Approximate values: calculated results with some random noise added.

As for interstitial B diffusion in hexagonal silicon carbide (P6_3mc, no. 186, 4H, q=+1), the migration energy barrier Em parallel to the (0 0 1) plane with approximate r²SCAN comes out at about 1.4 eV.
In approximate r²SCAN, the migration barrier in all three dimensions associated with interstitial C diffusion in cubic magnesium oxide (Fm-3m, no. 225, rock-salt, q=+4) is about 2.74 eV.
The migration barrier in all three dimensions for interstitial C diffusion in rhombohedral alumina (R-3c, no. 167, corundum, q=-2), according to approximate HSE, is 2.0 eV.
The approximate r²SCAN data give the migration energy barrier Em parallel to the (1 0 0) plane for interstitial Co diffusion in monoclinic zirconia (P2_1/c, no. 14, monoclinic, q=+3, unpaired electrons: 2) (remark: If the spin changes on the way, to 4 unpaired electrons, the barrier in r2SCAN could be as low as 2.93 eV) as about 3.25 eV.
At the approximate HSE level, the migration barrier in all three dimensions for migration of the Sb(Si)–V(Si) pair in cubic silicon carbide (F-43m, no. 216, 3C, q=+1, unpaired electrons: 2) is about 6.47 eV.
[approximate r²SCAN] The E_mig along [0 0 1] for Ag migration by the interstitial mechanism in SnO2 (P42/mnm, rutile, charge +2, unpaired electrons: 1) is about 0.1 eV.
The approximate r²SCAN number for the migration barrier in all three dimensions of interstitial vanadium diffusion in cubic indium oxide (Ia-3, no. 206, bixbyite, q=+5) is about 1.94 eV.
Note that the approximate r²SCAN migration energy barrier Em parallel to the (0 0 1) plane for interstitial S diffusion in rhombohedral yttrium oxyfluoride (R-3m, no. 166, rhombohedral, q=+2) (remark: In r2SCAN a form with the displaced host atom further from the guest, or the host further rearranged, lies up to 0.6 eV below the lowest compact form; In r2SCAN the search met a form with two or more host atoms on other elements' sites, 2.3 eV under the path's top) is about 1.11 eV.
The migration barrier in all three dimensions obtained with approximate HSE for interstitial Au diffusion in cubic yttrium oxide (Ia-3, no. 206, bixbyite, q=+1) is 0.3 eV.
The approximate HSE migration energy barrier Em parallel to the (0 0 1) plane for Ni migration by the interstitial mechanism in GaN (P63mc, wurtzite, charge 0) is about 0.59 eV.
We report the approximate r²SCAN E_mig along [0 1 0] for Ge migration by the interstitial mechanism in InGaZnO4 (P2/m, ordered crystalline, charge +2) as about 2.10 eV.
The approximate HSE value of the migration barrier in all three dimensions for F migration by the interstitial mechanism in Cu2O (Pn-3m, cuprite, charge -1) (remark: The lowest form's or the saddle's largest moves, in the smaller cell and then in HSE06, add up to over 0.8 Å, so HSE06's value is less sure) is 0.4 eV.
In this work, the migration energy barrier Em parallel to the (0 0 1) plane for Si migration by the interstitial mechanism in WS2 (P63/mmc, bulk 2H, charge +2) (remark: r2SCAN's barrier changed by -0.11 eV from the smaller supercell to the larger, so it may not be converged in the cell's size) at the approximate HSE level is about 1.35 eV.
What does approximate HSE give for the migration energy barrier Em parallel to the (0 0 1) plane of migration of the Al(Zn)–V(Zn) pair in hexagonal zinc oxide (P6_3mc, no. 186, wurtzite, q=-1)? 2.1 eV.
The approximate HSE number for the migration energy barrier Em parallel to the (0 0 1) plane of Sn migration by the vacancy mechanism in La2O3 (P-3m1, hexagonal, on La's site, paired with a vacancy of La, charge -2) is 1.27 eV.
Method: approximate HSE; property: migration barrier in all three dimensions; structure: Au migration by the interstitial mechanism in SiGe (F-43m, ordered zinc-blende, charge -1); value: 0.66 eV.
